Surrogate-model predictions

crystal  space group  system  method  remark  result
Ga2O3  C2/m  Se migration by the interstitial mechanism, β-phase, charge +2  ML-DFT-r2SCAN  -  migration barrier 0.6 eV
ceria (CeO2)  Fm-3m  Si on O's site next to interstitial H  ML-predicted DFT-HSE06  shallow levels aren't counted  transition level below conduction band (+1/-1) 0.84 eV
A-type lanthanum oxide  -  H-Na pair (Hᵢ–Naᵢ)  ML-estimated DFT-HSE06  -  binding energy (positive if they attract) (Fermi level at mid-gap) 0.05 eV
β-silicon nitride  -  Ta-O pair (Ta_Si–Oᵢ)  surrogate DFT-HSE06  -  binding energy (positive if they attract) (Fermi level at the valence band's top) 0.68 eV
cubic ZnTe (zinc telluride)  #216  Mn interstitial migration, zinc-blende, charge state +2  estimated DFT-HSE06  -  migration barrier 0.66 eV
monoclinic HfZrO₄ (HZO)  #7  Ga-S pair (Ga_Hf–S_O), ordered mixed crystal  ML-estimated DFT-HSE06  -  binding energy (positive if they attract) (Ga_Hf(-1) + S_O(0) → Ga_Hf–S_O(-1)) 1.15 eV
ferroelectric orthorhombic hafnium oxide  -  vacancy-Fe pair (V_O–Feᵢ)  surrogate DFT-HSE06  -  binding energy (positive if they attract) (v_O(-2) + Fe_i(-2) → v_O–Fe_i(-4)) 0.99 eV
low quartz (silica)  -  Ga-H pair (Ga_Si–Hᵢ)  ML-predicted DFT-HSE06  -  binding energy (positive if they attract) (Ga_Si(-1) + H_i(-1) → Ga_Si–H_i(-2)) -0.81 eV